Estimates for ideal, clean interfaces

- NdPt2(110)/Na2HgO2(110) interface: surrogate r2SCAN+rVV10 (remark: this method failed a lab check: work of separation) W_sep 2.04 J/m2
- Ag3PO4(110)/Ge3N4(10-10) interface: surrogate r2SCAN+rVV10 W_sep 2.03 J/m2
- SrRuO3(010)/SrGa4(101) interface: surrogate r2SCAN+rVV10 W_sep 2.39 J/m2
- IrGe(001)/Cu2ZnSnS4(100) interface: surrogate r2SCAN+rVV10 (remark: this method failed a lab check: work of separation) W_sep 1.5 J/m2